# Predictions of a model fitted to DFT for real and hypothetical materials (not calculations)

Compound	Symmetry	Case	Theory	Remark	Result
amorphous Hf66Si34 oxynitride with 15% N	-	-	ML-r2SCAN+rVV10	a learned potential made the glass	ρ 7.2 g/cm^3
Mg	P6/mmm	dilute Ga solute	ML-r²SCAN	-	enthalpy of dissolution of the solute from its elemental form -0.3 eV
LiGeBO$_{3}$	P-6	-	ML-r2SCAN+U and HSE06	-	total (electronic + ionic) dielectric constant 6.0
ScKRb$_{2}$Cl$_{6}$	P2$_{1}$/c	-	ML-r2SCAN+rVV10	-	effective hole mass 16 m0
orthorhombic Sr$_{3}$As$_{4}$(010)/cubic zinc selenide (100) interface	-	-	ML-r2SCAN+rVV10	this method failed a lab check	W$_{sep}$ 0.9 J/m²
(0 0 1) Ta$_{2}$O surface	P4/nmm	-	ML-r2SCAN+rVV10	-	WF 2.9 eV
(0 0 1) PdYAs$_{2}$ surface	P4/nmm	-	ML-PBEsol	-	WF 5.0 eV
a-Hf$_{0.5}$Y$_{0.19}$N$_{0.16}$C$_{0.15}$ (density 2.525 g/cm³)	-	-	ML-r2SCAN+rVV10	a learned potential made the glass	Young's modulus E 127 GPa
C$_{7}$H$_{8}$IN	P2$_{1}$2$_{1}$2$_{1}$	-	ML-r²SCAN	-	isotopically pure average lattice thermal conductivity at 300 K (r2SCAN, BTE) 1.0 W/m·K
InAlAs (In content 12.5%)/GaAsP (P content 6.25%) interface, pseudomorphic on GaSb(110)	-	-	ML-HSE06+SOC	this method failed a lab check	valence-band edge of In$_{0.125}$Al$_{0.875}$As above that of GaAs$_{0.9375}$P$_{0.0625}$ -0.5 eV
zirconia/La$_{3}$Nb interface, with 4.5 interfacial O atoms per nm²	-	-	ML-r²SCAN	a learned potential made the glass	unrelaxed W$_{ad}$ 4.0 J/m²
Al$_{8}$Mn$_{3}$BeO$_{16}$	P6$_{3}$mc	neutral O-site vacancy, μ_O at the O-rich limit	ML-r2SCAN+U	-	energy of formation 6.6 eV
hafnium oxide/largely disordered Cr$_{3}$Fe interface	-	-	ML-r²SCAN	a learned potential made the glass; this method failed a lab check	effective gate work function φ$_{m}$,eff 4.0 eV
Mo3Si on GaN(0001)	-	-	ML-r2SCAN with HSE06 band edges	this method failed a lab check	n-type Schottky barrier 0.9 eV
Sc$_{2}$Ca$_{3}$Sr$_{2}$Ba$_{2}$	I4/m	-	ML-r²SCAN	-	free-carrier plasma frequency 1.6 eV
a-Ta$_{0.71}$Al$_{0.24}$Ti$_{0.05}$O$_{2.23}$	-	-	ML-r2SCAN with HSE06's shift	a learned potential made the glass; this method failed a lab check	predicted optical gap E$_{opt}$ from Tauc extrapolation 4.7 eV
V$_{2}$EuCeO$_{8}$	I-4m2	-	ML-r2SCAN+rVV10	-	formation enthalpy -3.1 eV/atom
BiLu$_{4}$La$_{3}$Se$_{9}$O$_{3}$	Pnma	-	ML-r2SCAN, quasi-harmonic to first order	-	α$_{V}$/3 at 300 K (r2SCAN) 11 10⁻⁶/K
Rh$_{4}$TaY$_{2}$Ge$_{3}$	P-4m2	-	ML-r²SCAN	-	formation enthalpy -0.9 eV/atom
Al3Sc(111) on O-ended PdCoO2(0001) (delafossite structure)	-	-	ML-r2SCAN+rVV10	this method failed a lab check	W$_{sep}$ 4.2 J/m²
ZrCa$_{2}$Si$_{8}$O$_{20}$	I422	B-on-Si substitution	ML-HSE06	further charges may be stable	(0/-1) acceptor level above the valence band 1.5 eV
1L antimonene on a copper(110) electrode	-	-	ML-r2SCAN+rVV10 with HSE06 band edges	this method failed a lab check	n-type Schottky barrier 0.7 eV
BaNd$_{2}$S$_{4}$O$_{16}$	Fdd2	-	ML-r²SCAN	-	total (electronic + ionic) dielectric constant 8
Cr$_{2}$CoFrO$_{8}$	P-1	-	ML-r2SCAN+U	-	effective hole mass 6 m0